Estimates, from a fitted model

Columns: ML-estimated formation enthalpy [eV/atom]; ML-estimated total thermal conductivity [W/m·K]; ML-estimated polycrystalline shear modulus [GPa]
CaMgSn3C2O9 is -2.01, 2.0, 28.5
CrCl5 is -0.78, 1.1, 5.1
TaNbV is -0.06, 16, 48.9
caesium tribromide (CsBr3) is -1.11, 0.39, 3.78
CoIn is -0.03, 25, 52
Sc2Ti2O7 is -3.56, 3.2, 96
HoBrO is -3.29, 3.4, 28.4
Ag3SbSe3 (R3c) is -0.18, 0.27, 6.8
GdZn2F7 is -3.30, 2.1, 32.6
Y2MnN3 is -1.49, 5.6, 93
tetragonal SeGeO4 (#141) is -1.35, 4.2, 28.1
antimony(V) fluoride (SbF5) is -2.26, 2.6, 14.5
tetragonal Cl4InK (#88) is -1.66, 1.1, 5.6
CaAs2Cl8 is -1.28, 0.76, 6.6
Yb3Gd2O7Br is -3.60, 3.1, 55
scandium(III) bromide (ScBr3) is -1.99, 1.7, 10.0
Tb5Sb3 is -1.14, 5.3, 37.9
TeSeO5 is -0.94, 3.3, 24.2
K2BH5 is -0.35, 2.1, 8.5
Li2Ti0.09Sn0.91Br6 is -1.25, 0.9, 8.0
Cs2ReO3 is -1.76, 1.3, 17.3
tetragonal CsB (#142) is 0.10, 3.7, 6.8
Co1.06Mn1.94Ga is -0.24, 7.8, 80
Al0.7072Ga0.2358O is -2.90, 9, 71